Values estimated by a neural network for known or invented materials

Within ML-r2SCAN with HSE06 band edges, Zn on the O site in ZnO (space group P63mc) (remark: further charges may be stable) is found to have a charge-state transition level (−/0) referenced to the VBM of 2.81 eV.
Within ML-r2SCAN with HSE06 band edges, C on As's site in As2O5 (space group P41212) (remark: further charges may be stable) is found to have a charge-state transition level (−/0) referenced to the VBM of 1.65 eV.
Within ML-r2SCAN+rVV10 with HSE06 band edges, Li on Cd's site in CdInSbTe (space group R3m) (remark: further charges may be stable) is found to have a charge-state transition level (−/0) referenced to the VBM of 0.01 eV.
Within ML-DD-RSH-CAM, a Li-for-Sr substitution in SrMg3SiN4 (space group I41/a) (remark: further charges may be stable) is found to have a charge-state transition level (−/0) referenced to the VBM of 0.93 eV.
Within ML-r2SCAN+rVV10 with HSE06 band edges, Ni on W's site in WMoSe4 (space group Cmm2) (remark: further charges may be stable) is found to have a charge-state transition level (−/0) referenced to the VBM of 0.64 eV.
Within ML-r2SCAN with HSE06 band edges, Li on Zn's site in Cu6Zn3As4S12 (space group R3) (remark: further charges may be stable) is found to have a charge-state transition level (−/0) referenced to the VBM of 0.05 eV.
Within ML-hybrid DFT (HSE06), Nd on Tb's site in Cs2NdTbTe4 (space group P2/m) (remark: further charges may be stable; 4f levels left out) is found to have a charge-state transition level (−/0) referenced to the VBM of 2.06 eV.
A N-for-O substitution in Na2ZrO3 (space group P212121) was studied in ML-hybrid DFT (HSE06) (remark: further charges may be stable), where its charge-state transition level (−/0) referenced to the VBM equals 2.30 eV.
Within ML-hybrid DFT (HSE06), Sc on Sn's site in Be2SnSiAs4 (space group I-4) (remark: further charges may be stable) is found to have a charge-state transition level (−/0) referenced to the VBM of 0.04 eV.
Within ML-hybrid DFT (HSE06), C on As's site in Mg6SbAs3 (space group Ia-3) (remark: further charges may be stable) is found to have a charge-state transition level (−/0) referenced to the VBM of 0.19 eV.
C on O's site in Ag2GeO3 (space group P212121) was studied in ML-hybrid DFT (HSE06) (remark: further charges may be stable), where its charge-state transition level (−/0) referenced to the VBM equals 1.23 eV.
Sb on the Ac site in AcCdSbO (space group P4/nmm) was studied in ML-r2SCAN with HSE06 band edges (remark: further charges may be stable), where its charge-state transition level (−/0) referenced to the VBM equals 0.77 eV.